Machine-learning estimates, not calculations

4H-SiC in P6₃mc, defect pair of substitutional Al on the Si site and Fe at an interstitial site / estimated HSE06 / Eb (neutral pair from neutral constituents, energy released on pairing) 2.74 eV
α-Ge, defect pair of a substitutional Al impurity and Cu at an interstitial site / ML-estimated HSE06 / Eb (p-type limit, EF = Ev, energy released on pairing) 0.42 eV